Neural-network predictions for materials that may not exist (not calculations).

With ML-DFT-r2SCAN, we obtain for BaSr2Te3 (space group P1) an electron effective mass of 0.39 electron masses.